Calculated results with some random noise added

Q: What does approximate r2SCAN give for Mo in interstitial configuration, q = +2 in polar orthorhombic HfO2 (remark: If the spin changes on the way, to 2 unpaired electrons, the barrier in r2SCAN could be as low as 2.79 eV; If the spin changes on the way, to 2 unpaired electrons, the barrier in HSE06 could be as low as 2.98 eV)?
A: The hopping barrier for long-range diffusion (along [1 0 0]) is 2.91 eV.